Estimates, from a fitted model

For each compound: ML-estimated resistivity ρ [μΩ cm]; ML-estimated bulk modulus B [gigapascals]; ML-estimated Debye characteristic temperature [K]; ML-estimated melting temperature T_m [kelvins]; ML-estimated atomic volume [Å³]
CaCr2As2 | 51 66 274 1530 18.70
Zr3SiC2 | 36 174 595 2744 14.82
InRu3 | 80 213 284 1767 15.16
Y0.98Tm0.02B2 (P6/mmm) | 27 166 739 2307 12.10
PtZn2 | 11 127 266 1234 15.97
CuZn2 | 5.5 98 366 900 13.62